Machine-learning estimates for materials that may not exist (not simulated directly):

Ir<sub>4</sub>CuGa<sub>3</sub> (110) [P4<sub>2</sub>/mbc, #135]
functional: ML-RPBE
DFT-RPBE adsorption energy E<sub>ads</sub> of H: -0.54 eV

Co<sub>2</sub>SiB [Pmm2, #25]
functional: ML-DFT-r2SCAN
estimated electronic band gap: 0.00 eV